amorphous BAlOx (B:Al = 91:9); ML-r²SCAN with HSE06's shift (remark: a learned potential made the glass; this method failed a lab check); estimated band gap energy by the Tauc method 7.8 eV
amorphous silicon aluminum yttrium oxynitride (Si0.62Al0.3Y0.08O0.478N0.888); ML-r²SCAN with HSE06's shift (remark: a learned potential made the glass; this method failed a lab check); estimated band gap energy by the Tauc method 4.6 eV
amorphous silicon strontium boron lanthanum oxynitride (Si0.73Sr0.12B0.09La0.06O0.524N0.854); ML-r²SCAN with HSE06's shift (remark: a learned potential made the glass; this method failed a lab check); estimated band gap energy by the Tauc method 4.7 eV
amorphous Si0.92B0.08Ox; ML-r²SCAN with HSE06's shift (remark: a learned potential made the glass; this method failed a lab check); estimated band gap energy by the Tauc method 8.2 eV
amorphous Mg93Zr7 oxide; ML-r²SCAN with HSE06's shift (remark: a learned potential made the glass; this method failed a lab check); estimated band gap energy by the Tauc method 4.5 eV
amorphous Ti68Ni32 oxide; ML-r²SCAN with HSE06's shift (remark: a learned potential made the glass; this method failed a lab check); estimated band gap energy by the Tauc method 3.9 eV
amorphous hafnium zirconium oxide (Hf0.86Zr0.14O2); ML-r²SCAN with HSE06's shift (remark: a learned potential made the glass; this method failed a lab check); estimated band gap energy by the Tauc method 5.4 eV
amorphous Se0.62Ge0.17Te0.17Hg0.04; ML-r²SCAN with HSE06's shift (remark: a learned potential made the glass; this method failed a lab check); estimated band gap energy by the Tauc method 1.3 eV
amorphous Si0.64Al0.26P0.1O1.92; ML-r²SCAN with HSE06's shift (remark: a learned potential made the glass; this method failed a lab check); estimated band gap energy by the Tauc method 7.0 eV
amorphous As0.46Na0.28Se0.26; ML-r²SCAN with HSE06's shift (remark: a learned potential made the glass; this method failed a lab check); estimated band gap energy by the Tauc method 1.5 eV
amorphous Si0.69Al0.23Ti0.08O1.89; ML-r²SCAN with HSE06's shift (remark: a learned potential made the glass; this method failed a lab check); estimated band gap energy by the Tauc method 4.7 eV
amorphous Se0.66As0.23S0.11; ML-r²SCAN with HSE06's shift (remark: a learned potential made the glass; this method failed a lab check); estimated band gap energy by the Tauc method 1.6 eV
amorphous Bi0.64S0.26Ag0.1; ML-r²SCAN with HSE06's shift (remark: a learned potential made the glass; this method failed a lab check); estimated band gap energy by the Tauc method 0.7 eV
amorphous Zn0.69W0.22Ta0.09O1.58; ML-r²SCAN with HSE06's shift (remark: a learned potential made the glass; this method failed a lab check); estimated band gap energy by the Tauc method 3.9 eV
amorphous La0.43Si0.28Nb0.29O1.93; ML-r²SCAN with HSE06's shift (remark: a learned potential made the glass; this method failed a lab check); estimated band gap energy by the Tauc method 4.7 eV
amorphous Hf48Si30Ta22 oxide; ML-r²SCAN with HSE06's shift (remark: a learned potential made the glass; this method failed a lab check); estimated band gap energy by the Tauc method 5.2 eV
amorphous S15In74Te11; ML-r²SCAN with HSE06's shift (remark: a learned potential made the glass; this method failed a lab check); estimated band gap energy by the Tauc method 0.5 eV
amorphous Bi0.78Ba0.22Ox; ML-r²SCAN with HSE06's shift (remark: a learned potential made the glass; this method failed a lab check); estimated band gap energy by the Tauc method 3.0 eV
amorphous Si0.48Al0.26Zn0.15B0.11O1.67; ML-r²SCAN with HSE06's shift (remark: a learned potential made the glass; this method failed a lab check); estimated band gap energy by the Tauc method 5.4 eV
amorphous Ga13Sn6In12Se69; ML-r²SCAN with HSE06's shift (remark: a learned potential made the glass; this method failed a lab check); estimated band gap energy by the Tauc method 1.2 eV
amorphous Sc53Ge34Bi13 oxide; ML-r²SCAN with HSE06's shift (remark: a learned potential made the glass; this method failed a lab check); estimated band gap energy by the Tauc method 4.6 eV
amorphous As41Ge11Si11Te37; ML-r²SCAN with HSE06's shift (remark: a learned potential made the glass; this method failed a lab check); estimated band gap energy by the Tauc method 0.8 eV
amorphous Ge0.46In0.34B0.15Te0.05; ML-r²SCAN with HSE06's shift (remark: a learned potential made the glass; this method failed a lab check); estimated band gap energy by the Tauc method 0.5 eV
amorphous silicon strontium oxynitride (Si0.74Sr0.26O0.646N0.729); ML-r²SCAN with HSE06's shift (remark: a learned potential made the glass; this method failed a lab check); estimated band gap energy by the Tauc method 4.8 eV
amorphous Ge0.43S0.32Se0.13Te0.12; ML-r²SCAN with HSE06's shift (remark: a learned potential made the glass; this method failed a lab check); estimated band gap energy by the Tauc method 1.0 eV
amorphous zirconium hafnium lutetium oxynitride (Zr0.44Hf0.36Lu0.2O0.778N0.748); ML-r²SCAN with HSE06's shift (remark: a learned potential made the glass; this method failed a lab check); estimated band gap energy by the Tauc method 3.1 eV
amorphous La0.4Ti0.38Ba0.22O1.58; ML-r²SCAN with HSE06's shift (remark: a learned potential made the glass; this method failed a lab check); estimated band gap energy by the Tauc method 4.7 eV
amorphous Si78P10Mg7Al5 oxide; ML-r²SCAN with HSE06's shift (remark: a learned potential made the glass; this method failed a lab check); estimated band gap energy by the Tauc method 7.3 eV
amorphous Nb0.6Si0.29Zr0.11O2.3; ML-r²SCAN with HSE06's shift (remark: a learned potential made the glass; this method failed a lab check); estimated band gap energy by the Tauc method 4.4 eV
amorphous Hf0.6Nb0.4O2.2; ML-r²SCAN with HSE06's shift (remark: a learned potential made the glass; this method failed a lab check); estimated band gap energy by the Tauc method 4.3 eV
amorphous Hf58Ti27Ta15 oxide; ML-r²SCAN with HSE06's shift (remark: a learned potential made the glass; this method failed a lab check); estimated band gap energy by the Tauc method 4.3 eV
amorphous Pb57Bi25W18 oxide; ML-r²SCAN with HSE06's shift (remark: a learned potential made the glass; this method failed a lab check); estimated band gap energy by the Tauc method 3.1 eV